Approximate values from a learned model for real and hypothetical materials:

## monoclinic ClPb₂Pt in C2/m
ML-r2SCAN+rVV10 results
plasma energy ħω_p: 3.01 eV

## Sn(100)/orthorhombic perovskite-type NaTaO₃(001) interface
ML-r2SCAN+rVV10 with HSE06 band edges results
n-type Schottky barrier height: 0.07 eV

## rhombohedral Al₃GeZr₂(0001) in R3̄m
ML-DFT (r2SCAN) results
WF: 3.81 eV

## rhombohedral Cs₄F₃₆O₃Rb₂Zr₉ in R3̄m
ML-DFT (r2SCAN) results
εs: 9.3